Machine-learning estimates, not calculations

4H-SiC, Ti_Si substitutional defect in the first coordination shell of substitutional As on the C site by surrogate HSE06 → binding energy for As_C(+1) + Ti_Si(-1) → As_C–Ti_Si(0) 1.14 eV
β-Si3N4, 1NN complex of the Ta_Si substitutional defect with Y at a site normally held by Si by ML-predicted HSE06 → binding energy (positive if they attract) (Ta_Si(+1) + Y_Si(0) → Ta_Si–Y_Si(+1)) 0.4 eV